Surrogate-model predictions for possibly hypothetical materials.

ML-r²SCAN+U gives NiPdTeO6 (P42nm) a mh of 6.1 m0. ML-HSE06+D3 predicts that tetragonal BeAg2SiSe4 (I-4) has an enthalpy of formation of -0.48 eV atom⁻¹. ML-DFT (r2SCAN) predicts that the (01-13) surface of SrFeCuSb2 (P3m1) has an electron work function of 3.97 eV. ML-DFT (r2SCAN) gives a tetragonal Mn4NbSi2(211) slab (P42/mnm) a γ_surf of 1.83 J/m^2. ML-r²SCAN+rVV10 with HSE06 band edges predicts that BaPbO3(121) deposited on AlInP2(001) [zincblende (100)] has a valence band step from AlInP2 to BaPbO3 of -0.92 eV. an ML model of a learned potential predicts that amorphous SiSrLaTaOx (Si:Sr:La:Ta = 47:30:14:9) has a specific mass of 4.21 g cm⁻³. ML-r²SCAN with HSE06 band edges predicts that the point defect V_N in orthorhombic Ti2CN4 (Aea2) (remark: further charges may be stable) has a (0/+1) CTL above the VBM of 2.36 eV. ML-DFT (r2SCAN) predicts that a tetragonal SnHfY2OCl4(112) slab (I4/mcm) has a γ_surf of 0.20 J/m^2. ML-r²SCAN+rVV10 gives amorphous GeAsSe (atomic ratio Ge:As:Se = 30:50:20) (remark: a learned potential made the glass) a Young modulus of 35.5 GPa. ML-r²SCAN+rVV10 gives amorphous Ti78Al12Zn10 oxide (remark: a learned potential made the glass) a formation energy per atom (E_form) of -3.18 eV atom⁻¹. ML-r²SCAN with HSE06 band edges predicts that the point defect N_O in monoclinic BaMg5O6 (C2/m) (remark: further charges may be stable) has a (0/+1) CTL above the VBM of 1.03 eV. ML-r²SCAN+U gives monoclinic Fe6MnO3F12 (C2) an enthalpy of formation of -2.43 eV atom⁻¹.